Surrogate-model predictions

## cubic LaH2(111)/hexagonal PtSn(10-10)
estimated r²SCAN+rVV10 results
ideal work of separation (W_sep): 1.5 J/m^2

## tetragonal ZrAl3(001)/cubic Ge(111)
estimated r²SCAN+rVV10 results
remark: this method failed a lab check: work of separation
ideal work of separation (W_sep): 2.07 J/m^2

## cubic BaNbO3(111)/trigonal Co2AlSi2(0001)
estimated r²SCAN+rVV10 results
ideal work of separation (W_sep): 2.72 J/m^2

## WC-type MoP(0001)/monoclinic Gd3BiO3(100)
estimated r²SCAN+rVV10 results
remark: this method failed a lab check: work of separation
ideal work of separation (W_sep): 2.88 J/m^2

## Sc(0001) on V-ended SrVO3(001) (cubic perovskite structure)
estimated r²SCAN+rVV10 results
remark: this method has passed no lab check, and failed one on pairs that react
separation work: 3.62 J/m^2

## orthorhombic FeB(210)/hexagonal MoN(10-10)
estimated r²SCAN+rVV10 results
ideal work of separation (W_sep): 3.26 J/m^2

## orthorhombic Pd3B(001)/cubic TiRu(110)
estimated r²SCAN+rVV10 results
ideal work of separation (W_sep): 4.18 J/m^2

## hexagonal ScTe(10-11)/cubic TiN(100)
estimated r²SCAN+rVV10 results
ideal work of separation (W_sep): 1.05 J/m^2

## cubic NbO(100)/tetragonal TaO2(110)
estimated r²SCAN+rVV10 results
ideal work of separation (W_sep): 2.52 J/m^2

## tetragonal ZrH2(101)/cubic BAs(110)
estimated r²SCAN+rVV10 results
remark: this method failed a lab check: work of separation
ideal work of separation (W_sep): 1.91 J/m^2

## pyrochlore Bi2Ir2O7(111)/hexagonal Ti5Si3(0001)
estimated r²SCAN+rVV10 results
ideal work of separation (W_sep): 4.39 J/m^2

## cubic ThN(100)/hexagonal ZrNi3(0001)
estimated r²SCAN+rVV10 results
ideal work of separation (W_sep): 2.61 J/m^2

## trigonal Ag2BaS2(10-11)/orthorhombic Sr2In2O5(100)
estimated r²SCAN+rVV10 results
ideal work of separation (W_sep): 0.93 J/m^2

## tetragonal ZnCN2(110)/ilmenite-type CaSnO3(01-12)
estimated r²SCAN+rVV10 results
ideal work of separation (W_sep): 0.79 J/m^2

## Fm-3m ThSe(100) on Pnma LaYO3(001)
estimated r²SCAN+rVV10 results
remark: this method failed a lab check: work of separation
ideal work of separation (W_sep): 1.18 J/m^2

## cubic LaPd3(110)/cubic V3Sb(110)
estimated r²SCAN+rVV10 results
ideal work of separation (W_sep): 4.2 J/m^2